a monoclinic MoTe<sub>2</sub> (001)/hexagonal CoSn (0001) stack was studied in ML-r2SCAN+rVV10 (remark: this method failed a lab check), where its ideal work of separation equals 1.31 J/m^2. Within ML-r2SCAN+rVV10, a cubic HgF<sub>2</sub> (110)/hexagonal Pt<sub>2</sub>Ge (10-10) stack (remark: this method failed a lab check) is found to have an ideal work of separation of 1.56 J/m^2. Within ML-r2SCAN+rVV10, P-4m2 Si3Ge(112) [diamond structure (110)] on P4/nmm ZrSiS(001) (remark: this method failed a lab check) is found to have an ideal work of separation of 0.67 J/m^2. Within ML-r2SCAN+rVV10, Fm-3m Al(100) on P42/mnm MgF2(100) (remark: this method failed a lab check) is found to have an ideal work of separation of 0.27 J/m^2.